Machine-learning estimates, not calculations

ML-estimated HSE06 gives a nearest-neighbor pair of Mg at a Si site and substitutional B on the Si sublattice in zircon (ZrSiO4) a charge-neutral pair binding energy of 1.3 eV.
ML-r2SCAN predicts that N hopping via vacancies in HfSiO4 (I41/amd) (zircon-type, on O's site, paired with a vacancy of O, charge +3) has an activation energy for migration of 2.16 eV.
ML-estimated HSE06 gives an arsenic atom occupying an oxygen site paired with niobium at a hafnium site in HfO2 (Pca21) a binding energy (positive if they attract) (Fermi level at the host's own trapped hole's level) of -0.7 eV.
surrogate HSE06 predicts that As on interstitial sites, q = -1 in fluorite CaF2 has an energy barrier for diffusion (excluding formation) of 0.65 eV.
estimated HSE06 gives the Si vacancy as a nearest neighbour of substitutional Nb on the Si site in α-quartz SiO2 a fixed-charge binding energy for Nb_Si(0) + v_Si(-4) → Nb_Si–v_Si(-4) of 1.85 eV.
estimated HSE06 gives the F_i-Li_i complex in bulk 2H-WSe2 a binding energy for F_i(-1) + Li_i(+1) → F_i–Li_i(0) of 0.56 eV.
surrogate HSE06 predicts that a C_i interstitial paired with a Co_i interstitial in beta-Ga2O3 (C2/m) has a binding energy with the Fermi level at the conduction band's bottom of 0.53 eV.
surrogate HSE06 gives a complex of substitutional B on the Ga sublattice and W at a Ga site in zinc-blende GaAs (remark: shallow levels aren't counted) a 0/-1 ionization level above the VBM of 1.33 eV.